Estimated by a model fitted to DFT

Task: estimate the ML-HSE06 result for a barium-for-silicon substitution complexed with an interstitial carbon atom in Si2N2O (space group Cmc2_1) (remark: shallow levels aren't counted).
Answer: trap level Et − Ev (4-/2-) 5.64 eV

Q: What does ML-estimated HSE06 give for a substitutional aluminum atom complexed with a substitutional gallium atom in Si (remark: shallow levels aren't counted)?
A: The trap level Et − Ev (2-/-) is 0.85 eV.

Q: What does ML-HSE06 give for a sulfur-for-oxygen substitution complexed with a tellurium-for-oxygen substitution in m-ZrO2 (remark: shallow levels aren't counted)?
A: The trap level Et − Ev (6+/8+) is 0.59 eV.

Task: estimate the surrogate HSE06 result for a vacancy on the nitrogen sublattice complexed with an interstitial manganese atom in β-Si3N4 (remark: shallow levels aren't counted).
Answer: trap level Et − Ev (-/0) 3.9 eV

Task: estimate the ML-predicted HSE06 result for a sodium-for-aluminum substitution complexed with a phosphorus-for-aluminum substitution in theta-Al2O3 (remark: shallow levels aren't counted).
Answer: trap level Et − Ev (2-/0) 5.32 eV

Task: estimate the ML-HSE06 result for a phosphorus-for-silicon substitution complexed with an interstitial sodium atom in low quartz (SiO2) (remark: shallow levels aren't counted).
Answer: trap level Et − Ev (2-/0) 7.5 eV

Task: estimate the ML-estimated HSE06 result for a magnesium-for-hafnium substitution complexed with an interstitial hydrogen atom in ordered Hf0.5Zr0.5O2 (space group Pc) (an ordered alloy) (remark: shallow levels aren't counted).
Answer: trap level Et − Ev (-/+) 0.94 eV

Q: What does ML-HSE06 give for a manganese-for-gallium substitution complexed with a phosphorus-for-gallium substitution in GaN (remark: shallow levels aren't counted)?
A: The trap level Et − Ev (+/2+) is 0.74 eV.

Task: estimate the ML-predicted HSE06 result for a fluorine-for-oxygen substitution complexed with an iodine-for-oxygen substitution in beta-Ga2O3 (space group C2/m) (remark: shallow levels aren't counted).
Answer: trap level Et − Ev (2+/3+) 0.29 eV

Task: estimate the ML-estimated HSE06 result for a sulfur-for-oxygen substitution complexed with a germanium interstitial in alpha-quartz GeO2 (remark: shallow levels aren't counted).
Answer: trap level Et − Ev (0/2+) 3.78 eV

Task: estimate the ML-estimated HSE06 result for a barium-for-hafnium substitution complexed with a manganese-for-hafnium substitution in m-HfO2 (remark: shallow levels aren't counted).
Answer: trap level Et − Ev (5-/4-) 5.58 eV

Task: estimate the ML-predicted HSE06 result for a gallium-for-oxygen substitution complexed with an interstitial sodium atom in ZnO (remark: shallow levels aren't counted).
Answer: trap level Et − Ev (2+/4+) 0.54 eV